Properties predicted by machine learning for materials that may not exist.

ML-r²SCAN+U run on Ca3Ti2Fe3O11 (Pmmm) finished: formation energy = -2.74 eV/atom
ML-HSE06 run on Mg2O(CN2) (C2/m) finished: electronic permittivity = 3.11
ML-r²SCAN run on Ta15MoO40F (C2) finished: mean electron effective mass = 1.08 m_e
ML-r²SCAN+rVV10 run on a-Ge34Se49Te17 (remark: a learned potential made the glass) finished: Young's modulus = 18.6 GPa
ML-r²SCAN run on Zr5CuBi3(10-10) slab (P63/mcm) finished: surface energy = 1.07 J/m2
ML-r²SCAN+rVV10 run on Sc4Be3Al2Si3O18 (P-1) finished: hole mass = 5.5 m_e
ML-PBEsol run on Hf3NiO (P63/mmc) finished: bulk modulus = 172 GPa
ML-r²SCAN+rVV10 run on CaYGaO4(001) slab (Pnma) finished: ionization energy = 5.89 eV
ML-r²SCAN+rVV10 run on film of cubic rubidium oxide (111) on tetragonal cadmium diarsenide (100) (remark: this method failed a lab check) finished: work of separation = 0.72 J/m²
ML-r²SCAN run on TiTa4 (R-3m) finished: shear modulus = 53 GPa
ML-HSE06 run on Tl2Mg2Mo3O12 (P213) finished: estimated band gap = 5.11 eV
ML-r²SCAN+rVV10 run on RaPtS2 (Cmcm), neutral missing Pt atom (VPt), Pt-rich finished: formation energy = 1.32 eV
ML-r²SCAN run on amorphous alumina with a crystalline calcium overlayer (remark: a learned potential made the glass; this method failed a lab check) finished: effective work function = 3.17 eV
ML-DD-RSH-CAM run on K2RbHf3F15 (Cmce), Nb on the Hf site (NbHf) (remark: further charges may be stable) finished: transition level above valence band (0/-1) = 9.14 eV
ML-r²SCAN+rVV10 run on amorphous Si88Co12 oxide (remark: a learned potential made the glass) finished: density = 2.42 g/cm³
ML-r²SCAN with HSE06 band edges run on Sc3Ga5O12 (Ia-3d), F on the O site (FO), in the growth that favours it most (remark: further charges may be stable) finished: formation energy with Fermi level in mid gap = -0.06 eV
ML-r²SCAN run on Y2ThGeON4(101) slab (I4/mcm) finished: surface energy = 1.56 J/m2
ML-r²SCAN+rVV10 with HSE06 band edges run on P63/mcm Ta5N6(10-10) on F-43m Li2AgSb(110) (remark: this method failed a lab check) finished: electron barrier = 0.85 eV
ML-r²SCAN and r²SCAN+rVV10 run on LiScGeS3 (P21/m) finished: electronic permittivity = 7.64
ML-r²SCAN run on Ca4RhSb (C2/c) finished: plasma frequency = 1.93 eV
ML-r²SCAN+rVV10 run on Tl4In2IF9 (P-1) finished: mean electron effective mass = 0.61 m_e
ML-r²SCAN with HSE06 band edges run on NbGa3 deposited on indium phosphide (001) (remark: this method failed a lab check) finished: electron barrier = 0.31 eV
ML-r²SCAN run on Nb2Ta3Si (P63/mmc) finished: estimated band gap = 0.00 eV
ML-r²SCAN run on BaLaZr2AsO5(101) slab (P4/nmm) finished: ionization energy = 3.33 eV
ML-r²SCAN+rVV10 run on Ca4Ti4Mg4W3TeO24 (P1) finished: bulk modulus = 129 GPa
ML-r²SCAN with HSE06 band edges run on PdGa deposited on CdZnTe2(001) (remark: this method failed a lab check) finished: electron barrier = 0.69 eV
ML-r²SCAN with HSE06 band edges run on C11H14Cl2O (P21), Cl interstitial (Cl_i), in the growth that favours it most (remark: further charges may be stable) finished: formation energy with Fermi level in mid gap = 2.05 eV
ML-r²SCAN+rVV10 run on a-Hf0.39Al0.33Si0.28OxNy (N/(N+O) = 0.5) (remark: a learned potential made the glass) finished: Young's modulus = 167 GPa
ML-r²SCAN+rVV10 with HSE06 band edges run on cerium(001) deposited on corundum-structured alumina(11−20) finished: electron barrier = 2.57 eV
ML-r²SCAN with HSE06's shift run on a-Al0.6Si0.26B0.14OxNy (N/(N+O) = 0.2) (remark: a learned potential made the glass; this method failed a lab check) finished: estimated Tauc gap = 5.52 eV
ML-r²SCAN with HSE06's shift run on a-Hf0.84P0.16O2.08 (remark: a learned potential made the glass; this method failed a lab check) finished: estimated Tauc gap = 5.65 eV
ML-r²SCAN run on Mg5Nb6In2Ru (P-3m1) finished: shear modulus = 39.6 GPa